compound & functional & remark & p-SBH [eV] \\
\hline
Ta (110) (Im-3m) on a TlSe (110) (I4/mcm) substrate & ML-r²SCAN+rVV10 with HSE06 band edges & this method failed a lab check & 0.41 \\
SiTe2 (0001) (P-3m1) on an AgAlO2 (11-20) (P63/mmc) substrate & ML-r²SCAN+rVV10 with HSE06 band edges & this method failed a lab check & 1.01 \\
AcH2 (110) (Fm-3m) on a MgO (100) (Fm-3m) substrate & ML-r²SCAN+rVV10 with HSE06 band edges & this method failed a lab check & 4.65 \\
MoO2 (10-1) (P21/c) on a Hf2N2S (0001) (P-3m1) substrate & ML-r²SCAN+rVV10 with HSE06 band edges & this method failed a lab check & 0.97 \\
Pd3Sn (100) (Pm-3m) on a CaS (100) (Fm-3m) substrate & ML-r²SCAN+rVV10 with HSE06 band edges & this method failed a lab check & 2.23 \\
ThRh3 (100) (Pm-3m) on an AlP (110) (F-43m) substrate & ML-r²SCAN+rVV10 with HSE06 band edges & this method failed a lab check & 1.40 \\
YSe (100) (Fm-3m) on a MgBe2N2 (10-11) (P-3m1) substrate & ML-r²SCAN+rVV10 with HSE06 band edges & this method failed a lab check & 2.61 \\
ScB12 (100) (Fm-3m) on a BaTe (100) (Fm-3m) substrate & ML-r²SCAN+rVV10 with HSE06 band edges & this method failed a lab check & 1.38 \\
Mo3Ga (111) (Pm-3n) on a HfGeO4 (001) (I41/a) substrate & ML-r²SCAN+rVV10 with HSE06 band edges & this method failed a lab check & 4.58 \\
Ti2AlC (0001) (P63/mmc) on a Sb2Se3 (101) (Pnma) substrate & ML-r²SCAN+rVV10 with HSE06 band edges & this method failed a lab check & 0.65 \\
Hf5Ge3 (0001) (P63/mcm) on a Bi2O2Te (101) (I4/mmm) substrate & ML-r²SCAN+rVV10 with HSE06 band edges & this method failed a lab check & 0.82 \\
Mg (0001) (P63/mmc) on a SrCuAs (10-10) (P63/mmc) substrate, lattice match 3 & ML-r²SCAN+rVV10 with HSE06 band edges & this method failed a lab check & -0.05 \\
TaC (100) (Fm-3m) on a MgGeO3 (110) (C2/c) substrate & ML-r²SCAN+rVV10 with HSE06 band edges & this method failed a lab check & 4.35 \\
I4/m Nb5Te4(110) on R-3m Ba3V2O8(01-12), fit 3 & ML-r²SCAN+rVV10 with HSE06 band edges & this method failed a lab check & 4.27 \\
PtCoO2 (0001) (R-3m) on a BaAu2O4 (110) (I41/a) substrate & ML-r²SCAN+rVV10 with HSE06 band edges & this method failed a lab check & 1.52 \\
Tm (0001) (P63/mmc) on an Y3Al5O12 (110) (Ia-3d) substrate & ML-r²SCAN+rVV10 with HSE06 band edges & this method failed a lab check; 4f levels left out & 5.13 \\
P21/m Ta2Se3(10-1) on Pm-3m KTaO3(110) & ML-r²SCAN+rVV10 with HSE06 band edges & this method failed a lab check & 3.59 \\
Sn (100) (I41/amd) on a CsPbBr3 (100) (Pm-3m) substrate & ML-r²SCAN+rVV10 with HSE06 band edges & this method failed a lab check & 0.68 \\
Cr (110) (Im-3m) on a Na2HfF6 (10-10) (P-31m) substrate & ML-r²SCAN+rVV10 with HSE06 band edges & this method failed a lab check & 7.10 \\
ScPt3 (100) (Pm-3m) on a SiO2 (001) (P41212) substrate & ML-r²SCAN+rVV10 with HSE06 band edges & this method failed a lab check & 4.28 \\
MoO2 (10-1) (P21/c) on an AlPO4 (0001) (P3121) substrate & ML-r²SCAN+rVV10 with HSE06 band edges & this method failed a lab check & 3.77 \\
PdCu3 (100) (Pm-3m) on a SrTiO3 (100) (Pm-3m) substrate & ML-r²SCAN+rVV10 with HSE06 band edges & this method failed a lab check & 2.98 \\
Nb3Te (110) (Pm-3n) on a GeO2 (10-11) (P3121) substrate & ML-r²SCAN+rVV10 with HSE06 band edges & this method failed a lab check & 5.03 \\
W2C (101) (Pbcn) on a Ba2Bi2O5 (10-1) (P21/c) substrate & ML-r²SCAN+rVV10 with HSE06 band edges & this method failed a lab check & 2.21 \\